# Estimates from a network trained on simulations for known or invented materials (not calculations)

Task: estimate the ML-r2SCAN, quasi-harmonic to first order result for Y$_{15}$Fe$_{3}$B$_{35}$Pd$_{2}$ [R3m, rhombohedral].
Answer: mean linear thermal expansion at 300 K by r2SCAN 7.1 10⁻⁶/K

Q: What does ML-r2SCAN, quasi-harmonic to first order give for CaLaGa3O7 [Cmm2]?
A: The mean linear thermal expansion at 300 K by r2SCAN is 8.2 10⁻⁶/K.

Q: What does ML-DFT (r2SCAN) give for KRbAgNO$_{4}$ [C2/c, monoclinic]?
A: The mean linear thermal expansion at 300 K is 27.8 ppm/K.

Q: What does ML-r2SCAN, quasi-harmonic to first order give for NaMgScWO$_{6}$ [P2$_{1}$, monoclinic]?
A: The mean linear thermal expansion at 300 K by r2SCAN is 10.2 10⁻⁶/K.

Task: estimate the ML-r2SCAN+U result for nickel germanate [Fd$\bar{3}$m, cubic].
Answer: mean linear thermal expansion at 300 K 5.8 ppm/K

Task: estimate the ML-r2SCAN, quasi-harmonic to first order result for Sr$_{6}$PtN [C2/m, monoclinic].
Answer: mean linear thermal expansion at 300 K by r2SCAN 15.2 10⁻⁶/K

Q: What does ML-r2SCAN, quasi-harmonic to first order give for NiTa$_{3}$B$_{4}$ [Pm, monoclinic]?
A: The mean linear thermal expansion at 300 K by r2SCAN is 5.8 10⁻⁶/K.

Q: What does ML-r2SCAN+rVV10 give for wurtzite-stannite Cu$_{2}$MnGeSe$_{4}$?
A: The mean linear thermal expansion at 300 K is 9.3 ppm/K.

Q: What does ML-r2SCAN, quasi-harmonic to first order give for MgLaAl3O7 [P21]?
A: The mean linear thermal expansion at 300 K by r2SCAN is 5.8 10⁻⁶/K.

Q: What does ML-r2SCAN, quasi-harmonic to first order give for Ta3Ti3Mn4Ga2Fe4 [Cmm2]?
A: The mean linear thermal expansion at 300 K by r2SCAN is 9.2 10⁻⁶/K.

Task: estimate the ML-r2SCAN+rVV10 result for CoCr$_{3}$Te$_{6}$ [P$\bar{3}$1m, trigonal].
Answer: mean linear thermal expansion at 300 K 13.4 ppm/K

Task: estimate the ML-DFT (r2SCAN) result for Fe2VAs [Fm-3m].
Answer: mean linear thermal expansion at 300 K 12.9 ppm/K